Learned estimates of DFT results for possibly hypothetical materials (not first-principles results):

Q: What does ML-r²SCAN+rVV10 give for a neutral vacancy on the N sublattice in Sc6NO2 (P-3m1, no. 164) (N-rich)?
A: The ΔEf is 4.58 eV.

Task: estimate the ML-r2SCAN meta-GGA result for a neutral Rh vacancy in Sr5Al6Ga4Rh15 (Cmcm) (Rh-rich).
Answer: ΔEf 0.97 eV

Task: estimate the ML-r2SCAN meta-GGA result for a neutral vacancy on the Zr sublattice in V2Zr2C3 (C2/m, no. 12) (Zr-rich).
Answer: ΔEf 6.23 eV

Q: What does ML-r2SCAN meta-GGA give for a neutral Ga vacancy in Mn10Ga3Sb3C (Fmm2) (Ga-rich)?
A: The ΔEf is 1.19 eV.

Task: estimate the ML-r²SCAN+rVV10 result for a neutral vacancy on the Sb sublattice in Ce2Ba2Sb2Se6S3 (C2/m, no. 12) (Sb-rich).
Answer: ΔEf 2.03 eV

Task: estimate the ML-r2SCAN meta-GGA result for a neutral vacancy on the O sublattice in CuCaO2 (R-3m, no. 166) (O-rich).
Answer: ΔEf 2.76 eV

Q: What does ML-r2SCAN meta-GGA give for a neutral Si vacancy in ZnSiO3 (P21/c) (Si-rich)?
A: The ΔEf is 12.99 eV.

Task: estimate the ML-r2SCAN meta-GGA result for a neutral vacancy on the Pb sublattice in CuPbO2Cl (Cmcm, no. 63) (Pb-rich).
Answer: ΔEf 4.63 eV

Q: What does ML-r2SCAN meta-GGA give for a neutral W vacancy in WSi31 (Cm) (W-rich)?
A: The ΔEf is 2.51 eV.

Task: estimate the ML-r²SCAN+rVV10 result for a neutral vacancy on the Au sublattice in Bi3AuSr (R3c, no. 161) (Au-rich).
Answer: ΔEf 0.48 eV

Q: What does ML-r2SCAN meta-GGA give for a neutral vacancy on the Sn sublattice in Sn2Ta (Fddd, no. 70) (Sn-rich)?
A: The ΔEf is 1.79 eV.

Q: What does ML-r2SCAN meta-GGA give for a neutral N vacancy in BaFePu2N4 (Cmcm) (N-rich)?
A: The ΔEf is 2.03 eV.

Q: What does ML-r2SCAN meta-GGA give for a neutral vacancy on the Mo sublattice in Pd2Mo5 (C2/c, no. 15) (Mo-rich)?
A: The ΔEf is 2.26 eV.

Task: estimate the ML-r2SCAN meta-GGA result for a neutral vacancy on the Al sublattice in Hf2AlOs3 (P4/mmm, no. 123) (Al-rich).
Answer: ΔEf 4.18 eV

Task: estimate the ML-r2SCAN meta-GGA result for a neutral vacancy on the N sublattice in TaSc2N3 (Pnma, no. 62) (N-rich).
Answer: ΔEf 3.49 eV

Task: estimate the ML-r2SCAN meta-GGA result for a neutral S vacancy in Ba2S3 (C2/c) (S-rich).
Answer: ΔEf 0.85 eV

Task: estimate the ML-r2SCAN meta-GGA result for a neutral vacancy on the Rh sublattice in Sn5RhLa3 (P-62m, no. 189) (Rh-rich).
Answer: ΔEf 1.74 eV

Task: estimate the ML-r2SCAN meta-GGA result for a neutral vacancy on the Se sublattice in TiSc2Se (Cmcm, no. 63) (Se-rich).
Answer: ΔEf 4.70 eV

Task: estimate the ML-r2SCAN meta-GGA result for a neutral vacancy on the O sublattice in Mn2GeTeO6 (P-1, no. 2) (O-rich).
Answer: ΔEf 2.99 eV

Q: What does ML-r2SCAN meta-GGA give for a neutral vacancy on the Ba sublattice in Ba3Sb2O8 (R-3m, no. 166) (Ba-rich)?
A: The ΔEf is 10.24 eV.

Q: What does ML-B3LYP give for a neutral O vacancy in TlCa2ScV2O10 (P-1) (O-rich)?
A: The ΔEf is 1.70 eV.

Q: What does ML-r2SCAN meta-GGA give for a neutral vacancy on the Ca sublattice in PdIr2Ca6 (Immm, no. 71) (Ca-rich)?
A: The ΔEf is 1.66 eV.

Q: What does ML-r²SCAN+rVV10 give for a neutral vacancy on the Se sublattice in Sc2Ba6Se9 (I4/m, no. 87) (Se-rich)?
A: The ΔEf is 4.39 eV.

Q: What does ML-r2SCAN meta-GGA give for a neutral vacancy on the O sublattice in K3CoN6O12 (R3c, no. 161) (O-rich)?
A: The ΔEf is 1.68 eV.